According to ML-r2SCAN with HSE06's shift, non-crystalline 61.3Y2O3·29HfO2·9.7TiO2 (remark: a learned potential made the glass; this method failed a lab check) has an estimated Tauc gap of 4.73 eV.